{"compound": "RbHSi₂O₅", "space_group": "Pnma, no. 62", "system": "(011)-oriented surface", "method": "ML-r2SCAN meta-GGA", "energy of filled surface states above the top of the valence band [eV]": 1.31}